A fitted model's guesses for possibly hypothetical materials

| compound | space group | system | theory | remark | result |
|---|---|---|---|---|---|
| Na₂Ni₅CoO₁₂ | P2/m | neutral oxygen-site vacancy, O-rich chemical potentials | ML-r²SCAN+U | - | energy of formation 1.28 eV |
| melt-quenched amorphous La₀.₇₄Si₀.₂₆O₁.₆₃ | - | - | ML-r²SCAN+rVV10 | a learned potential made the glass | density 5.55 g/cm^3 |